{"compound": "MgAs2", "space_group": "I4122", "system": "Si-for-As substitution (Si(As))", "method": "ML-r²SCAN with HSE06 band edges", "remark": "further charges may be stable", "(−1/0) acceptor level above the valence band [eV]": 0.6}